Estimates, from a fitted model

# ML-estimated total thermal conductivity [W/m·K]; ML-estimated Debye temperature [kelvin]; ML-estimated Young's modulus [gigapascals]; ML-estimated highest phonon frequency [cm-1]
MgGeP2: 21 400 87 404
K3Hg2I7: 0.34 98 13.9 185
CdIn1.95Ga0.05Te4 (I-4, no. 82): 1.2 160 37.6 180
Ag3BiRh2S6: 0.70 210 62 342
SrV2HgO7: 1.3 290 68 956
K3CeSb2: 1.0 180 29.1 173
MgGe0.3Si0.7N2Yb0.02O0.03: 11 780 252 965
Cd2Si: 7.4 270 83 208
TlCrSnSe3: 0.64 180 49.0 237
LaSbPd: 1.8 230 89 177
SnTe5: 4.7 140 33.0 166
Si2Sb2S7: 1.5 220 29.8 583
NaGa2AgSe4 (I-42d, no. 122): 0.9 190 35.8 266
Ba0.86La0.001F2.14: 1.9 260 61 349
CrAgS0.2Se1.8: 0.42 180 59 316
RbBaF3: 1.9 240 44.8 288
K9Gd2ScTe6S3: 0.8 170 26.2 277
Ga2Te4S11: 1.4 200 30.9 427
YGd3O6: 4.9 390 158 605
Cd0.08Zn0.92Te: 5.3 220 58 189
Te2Pd3O10: 14 390 159 726
Nd11O20: 3.7 380 150 581
InP0.82Sb0.18: 9 270 77 321
AsS3Ni: 3.6 250 64 435